Task: estimate the ML-r2SCAN result for the Sc3RuGa3Sn2 (10-11) surface in P-62m, no. 189.
Answer: adsorption energy of N by r2SCAN -1.23 eV

Task: estimate the ML-r2SCAN result for the ThTiAl2 (21-30) surface in P-6, no. 174.
Answer: adsorption energy of Cl by r2SCAN -2.71 eV

Task: estimate the ML-r2SCAN result for the (20-1) surface of RbZn2PaMoO8 in P21/c.
Answer: adsorption energy of NH3 by r2SCAN -1.08 eV

Q: What does ML-r2SCAN give for the (110) surface of GdAu2C in Fm-3m?
A: The adsorption energy of COOH by r2SCAN is -1.64 eV.

Q: What does ML-RPBE give for the Zr2OsAl3 (10-12) surface in P6_3/mmc, no. 194?
A: The adsorption energy of OH by RPBE is -1.66 eV.

Task: estimate the ML-r2SCAN result for the K2U2TiS6 (131) surface in C2/m, no. 12.
Answer: adsorption energy of H by r2SCAN 0.23 eV

Q: What does an ML model of the study of adsorption in HSE06 (starting from r2SCAN's structures) give for the Ti2HP (0001) surface in P6_3/mmc, no. 194?
A: The adsorption energy of OH by HSE06 is -2.41 eV.

Task: estimate the ML-RPBE result for the Cu3Sn (10-17) surface in R-3m, no. 166.
Answer: adsorption energy of S by RPBE -0.85 eV

Task: estimate the ML-RPBE result for the ferric borate (10-1) surface in C2/c, no. 15.
Answer: adsorption energy of N by RPBE 2.84 eV

Q: What does ML-r2SCAN give for the (104) surface of La11ZrZn5Ga21 in P4/mmm?
A: The adsorption energy of NH3 by r2SCAN is -0.96 eV.

Q: What does ML-RPBE give for the Chevrel-phase lead molybdenum sulfide (10-11) surface?
A: The adsorption energy of O by RPBE is 0.51 eV.

Task: estimate the ML-RPBE result for the In7SnAs4S3 (104) surface in P4/mmm, no. 123.
Answer: adsorption energy of H by RPBE 0.07 eV

Q: What does ML-RPBE give for the AgLaZrTiTe6 (-121) surface in P1, no. 1?
A: The adsorption energy of OH by RPBE is -0.35 eV.

Q: What does an ML model of the study of adsorption in HSE06 (starting from r2SCAN's structures) give for the La2ZnO4 (001) surface in Cmce, no. 64?
A: The adsorption energy of OH by HSE06 is 1.00 eV.

Q: What does ML-RPBE give for the (102) surface of CoSnPt2 in P4/mmm?
A: The adsorption energy of N by RPBE is 0.64 eV.

Task: estimate the ML model of the study of adsorption in HSE06+D4 (starting from r2SCAN's structures) result for the MnAl2 (101) surface in C2/m, no. 12.
Answer: adsorption energy of N by HSE06+D4 -1.03 eV